Estimated by a model fitted to DFT

{"formula": "monoclinic hafnium dioxide", "sg": "P2_1/c", "case": "yttrium–iron complex (Y_Hf–Fe_i)", "xc": "ML-predicted HSE06", "binding energy (positive if they attract) (Y_Hf(-1) + Fe_i(-2) → Y_Hf–Fe_i(-3)) [eV]": -0.12}
{"formula": "monoclinic zirconium oxide", "sg": "P2_1/c", "case": "tungsten–yttrium complex (WZr–YZr)", "xc": "estimated HSE06", "binding energy (positive if they attract) (Fermi level at the conduction band's bottom) [eV]": -0.12}